Surrogate-model predictions

| formula | symmetry | system | functional | remark | result |
|---|---|---|---|---|---|
| β-Ga2O3 | - | Be_Ga-P_Ga pair | ML-estimated HSE06 | - | binding energy, neutral complex from neutral partners 2.96 eV |
| monoclinic HfO2 | - | F_O-Cu_i pair | ML-predicted HSE06 | shallow levels aren't counted | E(0/-2) − E_VBM 5.37 eV |
| bixbyite In2O3 | - | nearest-neighbor pair of a Na atom at an interstitial site and substitutional Ga on the In sublattice | ML-estimated HSE06 | - | charge-conserving binding energy for Ga_In(0) + Na_i(+1) → Ga_In–Na_i(+1) 0.23 eV |
| α-Al2O3 | - | C_O-V_Al pair | surrogate HSE06 | - | neutral-state association energy 7.72 eV |
| monoclinic ZrO2 | - | Sc_Zr-Se_O complex | ML-HSE06 | - | binding energy (attraction positive) for Sc_Zr(-1) + Se_O(0) → Sc_Zr–Se_O(-1) 0.25 eV |
| wurtzite AlN | P63mc | strontium substituting for aluminum paired with a titanium atom occupying an aluminum site | ML-HSE06 | - | binding energy (positive if they attract) (Sr_Al(+1) + Ti_Al(+1) → Sr_Al–Ti_Al(+2)) 0.01 eV |
| HfZrO4 | Pc | extra Li atom between lattice sites as a nearest neighbour of one F atom in place of a host O atom, an ordered alloy | surrogate HSE06 | - | binding energy (positive if they attract) (F_O(-1) + Li_i(-1) → F_O–Li_i(-2)) 0.72 eV |
| 4H-SiC | P63mc | one C atom in place of a host Si atom adjacent to Ag on the C sublattice | ML-predicted HSE06 | shallow levels aren't counted | transition level above valence band (-2/-3) 2.96 eV |
| wurtzite GaN | - | N_i defect directly beside an extra Na atom between lattice sites | ML-HSE06 | - | binding energy (positive if they attract) (N_i(+1) + Na_i(+1) → N_i–Na_i(+2)) -0.38 eV |
| bromellite (BeO) | - | substitutional Cl on the O sublattice paired with Nb replacing a Be atom | ML-predicted HSE06 | shallow levels aren't counted | thermodynamic charge transition level (0/-1) from the valence band 7.88 eV |
| CaF2 | - | Cu_Ca–V_Ca complex carrying total charge -2, fluorite-type | ML-estimated r2SCAN | - | activation energy for migration 1.87 eV |
| wurtzite ZnO | - | As_i [+5] | surrogate r2SCAN | - | diffusion barrier 1.99 eV |